Properties predicted by machine learning for possibly hypothetical materials.

We ran ML-DFT (PBEsol) on La8Y3Zn2Co2Pd2 (R-3m, rhombohedral) and found that its resistivity ρ at 300 K is 109 micro-ohm cm.

We ran ML-r2SCAN meta-GGA on HfPd6Pt (P4/mmm, tetragonal) and found that its resistivity ρ at 300 K is 15.8 micro-ohm cm.

We ran ML-r2SCAN meta-GGA on ScAu2 (Pnma, orthorhombic) and found that its resistivity ρ at 300 K is 18.4 micro-ohm cm.

We ran ML-r2SCAN meta-GGA on Hf4Ta4Si3Ni2 (I4/mmm, tetragonal) and found that its resistivity ρ at 300 K is 51 micro-ohm cm.

We ran ML-r2SCAN meta-GGA on Ag7Zn5In (Imm2) and found that its resistivity ρ at 300 K is 12.4 micro-ohm cm.

When Sr3Ag2In (P4/mmm, tetragonal) is calculated with ML-DFT (PBEsol), the resistivity ρ at 300 K is 28.0 micro-ohm cm.

We ran ML-r2SCAN meta-GGA on HfScB24 (Fm-3m, cubic) and found that its resistivity ρ at 300 K is 17.5 micro-ohm cm.

We ran ML-PBEsol+SOC on SrCu2Pd (I-4m2, tetragonal) and found that its resistivity ρ at 300 K is 8.9 micro-ohm cm.

We ran ML-r2SCAN meta-GGA on Ni15B32Os2Pt15 (P42, tetragonal) and found that its resistivity ρ at 300 K is 32.1 micro-ohm cm.

We ran ML-r2SCAN meta-GGA on Ba5RhBi2 (Pbam, orthorhombic) and found that its resistivity ρ at 300 K is 186 micro-ohm cm.

When La6Co2Rh (P-31m) is calculated with ML-r2SCAN meta-GGA, the resistivity ρ at 300 K is 67 micro-ohm cm.

We ran ML-r2SCAN meta-GGA on Ta3Au (Pm-3n, cubic) and found that its resistivity ρ at 300 K is 116 micro-ohm cm.